Estimates, from a fitted model

ML-estimated dielectric constant
Al<sub>5</sub>Gd<sub>3</sub>S<sub>12</sub> (space group #230) | 12.4
Ta<sub>3</sub>Y<sub>3</sub>Si<sub>3</sub>H<sub>4</sub>O<sub>20</sub> | 14.6
Al<sub>0.9</sub>In<sub>0.1</sub>N (space group #186) | 9.7
Fe<sub>3</sub>NdBa<sub>4</sub>O<sub>10</sub> | 21.6
Tl<sub>3</sub>SbSe<sub>3</sub> (space group #160) | 33.7
Na<sub>2</sub>O<sub>3</sub>Ti (space group #12) | 12.0
Se0.95S0.05 | 11.0
GaTiTaO<sub>6</sub> | 35.8
PrTl<sub>3</sub>Si<sub>3</sub>H<sub>2</sub>O<sub>10</sub> | 12.5
Ba<sub>2</sub>TbNb<sub>0.8</sub>V<sub>0.2</sub>Ce<sub>0.018</sub>O<sub>6.036</sub> | 38.3
Cs2.55Rb0.45P (space group P63/mmc) | 14.0
F | 2.82
CuF<sub>3</sub>Rb | 7.0
CaSmAsO | 20.7
Fe<sub>0.85</sub>Co<sub>0.15</sub>O<sub>2</sub> | 17.7
HfN<sub>4</sub>O<sub>12</sub> | 5.8
SbO<sub>2</sub>F | 12.1
PbSn0.1Ti0.9O3 | 130
TaMoBiO<sub>6</sub> | 65
ScBr<sub>3</sub> | 7.3
PbSiTeO<sub>6</sub> (space group #149) | 20.3
TaBa<sub>5</sub>P<sub>3</sub>O<sub>15</sub> | 10.9
AgBiCrWO8 | 29.2
PbTi<sub>0.52</sub>Sn<sub>0.48</sub>O<sub>3</sub> | 799